These calculated values have been blurred a little, so none is exact.

The approximate HSE06 number for the metastable charge-state transition level (+/2+) referenced to the VBM of In_Zn-Al_Zn in zinc-blende ZnSe (F-43m, No. 216) is about 1.53 eV.
For a system consisting of HfS2 on Bi2Te2Se (remark: this method failed a lab check: barrier for holes), the approximate r2SCAN+rVV10 with HSE06 band edges valence-band offset (Bi2Te2Se minus HfS2) is 1.5 eV.
For reference, the approximate HSE06 metastable charge-state transition level (4+/5+) under the CBM for Hf_Ga-C_O in β-Ga2O3 (C2/m, No. 12) (remark: C_O–Hf_Ga(+5) may not be converged; the host may rearrange around C_O–Hf_Ga(+5)) is about 2.48 eV.
For Sn migration by the interstitial mechanism in AlAs (F-43m, zinc-blende, charge 0), we find the approximate HSE06 barrier to long-range migration in three dimensions to be about 0.97 eV.
Evaluating the interfacial segregation energy relative to bulk Si0.5Ge0.5 for Cl (interstitial) at the boundary between the Si0.5Ge0.5 layer and the underlying Si(001) (at a coverage of 0.84 × 10¹⁴ atoms cm⁻²) (remark: the alloy is an ordered stand-in) with approximate r2SCAN gives about 0.01 eV.
Approximate r2SCAN diffusion activation energy Q for the Pd–vacancy pair moving on the Nb sublattice in bcc Nb (Im-3m, No. 229): about 3.8 eV.
System: Te replacing N at the interface between AlN and the GaN(0001) substrate (at a coverage of 2.85 × 10¹⁴ atoms cm⁻²); functional: approximate HSE06; energy change on moving the impurity from the interior of GaN to the interior of AlN: about 1.15 eV.
The approximate HSE06 pairing energy for neutral pair from neutral constituents (positive means attraction) for V_N-Y_Al in wurtzite AlN (P63mc, No. 186) is about 1.2 eV.
In the approximate HSE06 description of P replacing As at the interface between Al0.25Ga0.75As and the GaAs(001) substrate (at a coverage of 1.56 × 10¹⁴ atoms cm⁻²), the interfacial segregation energy relative to bulk GaAs is -0.03 eV.
The approximate r2SCAN (VASP, relaxed) n-SBH change for Se for Si in plane 1 (site 1, with 2 Ge and 2 Si as neighbours) at a contact of amorphous Ti0.50(Si,Ge)0.50 on Si0.5Ge0.5, sample 11 is about -0.36 eV.
In the case of a substitutional indium impurity at the amorphous-Ti0.50Si0.50-on-Si contact (sample 11, atomic plane 1, Si site 1, first shell of 3 Ti and 3 Si), the n-SBH change from approximate r2SCAN (Ansatz, unrelaxed, spin orbit: False) is about 0.03 eV.
With the approximate HSE06 functional, the charge-state transition level (4−/2−) referenced to the VBM for C on Si's site in β-Si3N4 (P63/m) (remark: C_Si(-4) can rearrange into a lower defect; some electrons of C_Si(-4) may be the host's own; C_Si(-4) may not be converged) works out to about 4.8 eV.
For the barrier to long-range migration in three dimensions of Pt interstitial migration in zinc-blende ZnS (F-43m, No. 216, charge state 0), approximate HSE06 yields 1.6 eV.
For a bilayer with PtSTe on top of SnS, approximate r2SCAN+rVV10 with HSE06 band edges gives the conduction-band offset (PtSTe minus SnS) as about -0.86 eV.
